Surrogate-model predictions

formula & theory & remark & work of separation [J m-2] \\
\hline
Pb(001)/FeSi-type CoSi(001) & estimated r2SCAN+rVV10 & this method has passed no lab check, and failed one on pairs that react & 1.54 \\
PrH$_{2}$(111) on top of CuAl(001) & estimated r2SCAN+rVV10 & - & 1.87 \\
Co$_{2}$MnSn(111) on top of TiRu(111) & estimated r2SCAN+rVV10 & - & 5.39 \\
Ru(0001) on top of Pt$_{2}$Si(101) & estimated r2SCAN+rVV10 & - & 3.52 \\
P6/mmm TiB2(0001) on R-3m B6As(0001) & estimated r2SCAN+rVV10 & this method failed a lab check: work of separation & 5.59 \\
MoSi$_{2}$(101) on top of NbPd$_{3}$(101) & estimated r2SCAN+rVV10 & - & 4.36 \\
Fd-3m YPt2(110) on P4132 Mo3Al2C(110) & estimated r2SCAN+rVV10 & - & 3.94 \\
F-43m BP(111)B on Fm-3m ZrO2(111) & estimated r2SCAN+rVV10 & - & 1.28 \\
CoAl(110)/aluminium diboride-type MgB$_{2}$(10$\bar{1}$1) & estimated r2SCAN+rVV10 & this method has passed no lab check, and failed one on pairs that react & 3.32 \\
Ir$_{3}$Si(001) on top of Ru(10$\bar{1}$0) & estimated r2SCAN+rVV10 & - & 5.5 \\
tetragonal YSi$_{2}$(001) on top of TaS$_{2}$(0001) & estimated r2SCAN+rVV10 & - & 0.75 \\
K$_{2}$Pt(110) on top of RbCaF$_{3}$(110) & estimated r2SCAN+rVV10 & - & 0.61 \\
Tl(0001) on TiSi(110) (FeB structure) & estimated r2SCAN+rVV10 & this method has passed no lab check, and failed one on pairs that react & 1.25 \\
Pnma Ni3B(010) on P3121 Se(10-10) & estimated r2SCAN+rVV10 & this method failed a lab check: work of separation & 3.41 \\
C2/m TaSb2(10-1) on I4/mcm Ta2B(101) & estimated r2SCAN+rVV10 & - & 2.47 \\
SrMg$_{2}$Bi$_{2}$(0001) on top of Ba$_{2}$ZrO$_{4}$(001) & estimated r2SCAN+rVV10 & - & 1.06 \\
Fm-3m Co(100) on Pnma IrSi(011) & estimated r2SCAN+rVV10 & - & 3.44 \\
SrMg$_{2}$Bi$_{2}$(0001) on top of InAs(110) & estimated r2SCAN+rVV10 & - & 0.7 \\
CaNb$_{2}$O$_{6}$(100) on top of ferroelectric orthorhombic HfO$_{2}$(210) & estimated r2SCAN+rVV10 & - & 1.79 \\
ScAl$_{3}$(110) on top of Zr$_{5}$Te$_{6}$(10$\bar{1}$1) & estimated r2SCAN+rVV10 & - & 1.27 \\
trigonal Pr$_{2}$O$_{3}$(0001) on top of CdBr$_{2}$(0001) & estimated r2SCAN+rVV10 & - & 0.48 \\
Ir(111)/monazite-type LaPO$_{4}$(010) & estimated r2SCAN+rVV10 & this method failed a lab check: a work of adhesion's change between two substrates & 0.72 \\
HfH$_{2}$(101) on top of Y$_{2}$Si$_{2}$O$_{7}$(110) & estimated r2SCAN+rVV10 & this method failed a lab check: work of separation & 0.93 \\
ScAl$_{3}$(110) on top of hexagonal C(0001) & estimated r2SCAN+rVV10 & - & 0.47 \\
Mo$_{5}$Si$_{3}$(110) on top of NbSi$_{2}$(0001) & estimated r2SCAN+rVV10 & - & 4.25 \\
Cu(111) on top of CaBr$_{2}$(010) & estimated r2SCAN+rVV10 & this method failed a lab check: work of separation & 0.48 \\
I41/amd YSi2(001) on P-4m2 CdZnTe2(001) [zincblende (100)] & estimated r2SCAN+rVV10 & this method failed a lab check: work of separation & 0.63 \\
ScS(100) on top of AcH$_{2}$(111) & estimated r2SCAN+rVV10 & - & 0.98 \\
NbRu(101) on top of BaAg$_{2}$(112) & estimated r2SCAN+rVV10 & - & 2.2 \\
Pm-3m MgPd(110) on I-43d Bi4Ge3O12(110) & estimated r2SCAN+rVV10 & this method failed a lab check: work of separation & 1.69 \\
Fm-3m SnTe(110) on Immm Sr2PdO3(001) & estimated r2SCAN+rVV10 & - & 0.44 \\
Sc(0001)/SrO-terminated cubic perovskite-type SrTiO$_{3}$(001) & estimated r2SCAN+rVV10 & this method failed a lab check: a work of adhesion's change between two substrates & 1.67 \\